Ta<sub>2</sub>C(01−12) (anti-CdI2 type)/Pt<sub>3</sub>Sn(111) interface by ML-r²SCAN+rVV10 (remark: this method failed a lab check) → work of separation 4.07 J/m²
WSi-terminated W<sub>5</sub>Si<sub>3</sub>(110) (W5Si3 type)/Hf(0001) interface by ML-r²SCAN+rVV10 (remark: this method failed a lab check) → work of separation 4.57 J/m²
SrO-terminated SrTiO<sub>3</sub>(001) (cubic perovskite type)/Li(110) interface by ML-r²SCAN+rVV10 (remark: this method failed a lab check) → work of separation 1.03 J/m²
Al-terminated Ti<sub>2</sub>AlN(0001) (211 MAX type)/Ni(111) interface by ML-r²SCAN+rVV10 (remark: this method failed a lab check) → work of separation 4.35 J/m²
Al-terminated LiAlO<sub>2</sub>(101) (γ-LiAlO2 type)/Pt<sub>3</sub>Sn(111) interface by ML-r²SCAN+rVV10 (remark: this method failed a lab check) → work of separation 1.50 J/m²
Ag(001) on TiC(001) (rock salt structure) by ML-r²SCAN+rVV10 (remark: this method failed a lab check) → work of separation 1.65 J/m²
NiAl(110) on CdF2(111) (fluorite structure) by ML-r²SCAN+rVV10 (remark: this method failed a lab check) → work of separation 0.93 J/m²
Na<sub>2</sub>O(111) (antifluorite type)/Ag(111) interface by ML-r²SCAN+rVV10 (remark: this method failed a lab check) → work of separation 0.50 J/m²
HfGeO<sub>4</sub>(001) (scheelite type)/Ga(010) interface by ML-r²SCAN+rVV10 (remark: this method failed a lab check) → work of separation 0.75 J/m²
TiN(001) (rock salt type)/Cu(111) interface by ML-r²SCAN+rVV10 (remark: this method failed a lab check) → work of separation 1.92 J/m²
ScPO<sub>4</sub>(100) (zircon type)/CoAl(110) interface by ML-r²SCAN+rVV10 (remark: this method failed a lab check) → work of separation 0.68 J/m²
Al-terminated Nb<sub>2</sub>AlC(0001) (211 MAX type)/V(110) interface by ML-r²SCAN+rVV10 (remark: this method failed a lab check) → work of separation 4.29 J/m²
Sn-terminated SrSnO<sub>3</sub>(010) (orthorhombic perovskite type)/Fe(110) interface by ML-r²SCAN+rVV10 (remark: this method failed a lab check) → work of separation 2.49 J/m²
WO<sub>3</sub>(001) (monoclinic tungsten trioxide type)/Ga(010) interface by ML-r²SCAN+rVV10 (remark: this method failed a lab check) → work of separation 0.84 J/m²
Nb<sub>2</sub>C(01−11) (anti-CdI2 type)/Sr(111) interface by ML-r²SCAN+rVV10 (remark: this method failed a lab check) → work of separation 1.70 J/m²
GaPO<sub>4</sub>(01−12) (berlinite type)/Ir(111) interface by ML-r²SCAN+rVV10 (remark: this method failed a lab check) → work of separation 1.07 J/m²
RuB<sub>2</sub>(110) (ruthenium diboride type)/CuZn(110) interface by ML-r²SCAN+rVV10 (remark: this method failed a lab check) → work of separation 3.15 J/m²
S-terminated Ti<sub>2</sub>SC(0001) (211 MAX type)/Al<sub>3</sub>Sc(111) interface by ML-r²SCAN+rVV10 (remark: this method failed a lab check) → work of separation 1.92 J/m²
PbF<sub>2</sub>(111) (fluorite type)/Sr(111) interface by ML-r²SCAN+rVV10 (remark: this method failed a lab check) → work of separation 1.57 J/m²
SiC(11−20) (4H structure)/Rh(111) interface by ML-r²SCAN+rVV10 (remark: this method failed a lab check) → work of separation 3.68 J/m²
MoC(10−10) (tungsten carbide type)/Rh(001) interface by ML-r²SCAN+rVV10 (remark: this method failed a lab check) → work of separation 5.49 J/m²
B-terminated MgB<sub>2</sub>(10−14) (aluminium diboride type)/Co(0001) interface by ML-r²SCAN+rVV10 (remark: this method failed a lab check) → work of separation 3.07 J/m²
ZrO2-terminated BaZrO<sub>3</sub>(001) (cubic perovskite type)/Ce(001) interface by ML-r²SCAN+rVV10 (remark: this method failed a lab check) → work of separation 1.56 J/m²
TiSi<sub>2</sub>(010) (C49 structure)/Hf(0001) interface by ML-r²SCAN+rVV10 (remark: this method failed a lab check) → work of separation 3.96 J/m²